NaYRuH6 (F-43m) by ML-HSE06 → estimated band gap Eg 3.9 eV
LiCsSi6As6 (P-1, #2) by ML-HSE06 → estimated band gap Eg 1.8 eV
Ba9Ga4Sb10 (C2/c, #15) by ML-HSE06 → estimated band gap Eg 0.9 eV
Hf2TaIn3As2Ir12 (R3m) by ML-HSE06 → estimated band gap Eg 0.0 eV
Sr3Zn3Si3Te4S8 (Imm2, #44) by ML-HSE06 → estimated band gap Eg 2.4 eV
Cd3Co2Sc2O8 (Fmmm, #69) by ML-HSE06 → estimated band gap Eg 2.1 eV
NaLa2FeO6 (P21/c, #14) by ML-HSE06 → estimated band gap Eg 2.8 eV
Cs3TiCl7 (P4/mbm) by ML-HSE06 → estimated band gap Eg 3.0 eV
KMgUCl6 (Pmmm, #47) by ML-HSE06 → estimated band gap Eg 3.0 eV
Hf3Mg6Ni4As3Pd8 (P4mm, #99) by ML-HSE06 → estimated band gap Eg 0.0 eV
Ga5AlSb5As (Pmm2, #25) by ML-G0W0 with spin-orbit coupling → estimated band gap Eg 0.8 eV
SrBeGeO4 (P-3m1, #164) by ML-HSE06 → estimated band gap Eg 5.5 eV
Y15Ga7Mo3N24 (P21/m, #11) by ML-HSE06 → estimated band gap Eg 0.4 eV
Be2GaGeMoN5 (P2/m) by ML-DD-RSH-CAM with spin-orbit coupling → estimated band gap Eg 1.7 eV
calcium aluminum pentahydride (CaAlH5) (C2221, #20) by ML-HSE06 → estimated band gap Eg 3.6 eV
CdIn4As4S (Pmn21, #31) by ML-HSE06 → estimated band gap Eg 0.5 eV